# A fitted model's guesses for real and hypothetical materials (not simulated directly)

Calculations on a neutral S vacancy in BiCuS2 in Pnma (S-rich) with ML-r2SCAN+rVV10 yield a formation energy E_f of 2.01 eV.
With ML-r2SCAN meta-GGA, we obtain for a neutral missing S atom in C3H3NOS2 in No. 14 (S-rich growth conditions) a formation energy E_f of 0.93 eV.
Calculations on a neutral missing N atom in NdTaON2 in No. 1 (N-rich growth conditions) with ML-r2SCAN meta-GGA yield a formation energy E_f of 3.25 eV.
Calculations on a neutral missing Ga atom in intermetallic YPt2Ga in No. 62 (Ga-rich growth conditions) with ML-r2SCAN meta-GGA yield a formation energy E_f of 2.13 eV.
With ML-r2SCAN meta-GGA, we obtain for a neutral missing W atom in calcium tungsten oxide Ca3W2O9 in No. 166 (W-rich growth conditions) a formation energy E_f of 13.06 eV.
With ML-r2SCAN+rVV10, we obtain for a neutral missing Se atom in bismuth aluminum selenide BiAlSe3 in No. 1 (Se-rich growth conditions) a formation energy E_f of 2.03 eV.
With ML-r2SCAN meta-GGA, we obtain for a neutral Co vacancy in Fe2CoRu in Pbam (Co-rich) a formation energy E_f of 1.91 eV.
Calculations on a neutral missing O atom in TiGeO4 in No. 13 (O-rich growth conditions) with ML-r2SCAN meta-GGA yield a formation energy E_f of 4.67 eV.
With ML-r2SCAN meta-GGA, we obtain for a neutral Sc vacancy in Sc2FeGe2 in C2/m (Sc-rich) a formation energy E_f of 2.99 eV.
Calculations on a neutral missing Al atom in intermetallic MnAl21Cr2Au2 in No. 225 (Al-rich growth conditions) with ML-r2SCAN meta-GGA yield a formation energy E_f of 0.50 eV.
Calculations on a neutral missing Re atom in intermetallic ReRuOs2 in No. 187 (Re-rich growth conditions) with ML-r2SCAN meta-GGA yield a formation energy E_f of 3.50 eV.
Calculations on a neutral Se vacancy in Y3U2Se in P-3m1 (Se-rich) with ML-r2SCAN+rVV10 yield a formation energy E_f of 4.78 eV.
With ML-r2SCAN meta-GGA, we obtain for a neutral missing Cs atom in Cs2B2S7 in No. 15 (Cs-rich growth conditions) a formation energy E_f of 4.12 eV.
With ML-r2SCAN meta-GGA, we obtain for a neutral missing Ta atom in zirconium tantalum rhodium carbide ZrTa3Rh2C2 in No. 156 (Ta-rich growth conditions) a formation energy E_f of 3.06 eV.
With ML-r2SCAN meta-GGA, we obtain for a neutral missing O atom in gallium titanium oxide Ga2TiO2 in No. 4 (O-rich growth conditions) a formation energy E_f of 5.12 eV.
With ML-r2SCAN+rVV10, we obtain for a neutral I vacancy in KGdI4 in P-1 (I-rich) a formation energy E_f of 2.71 eV.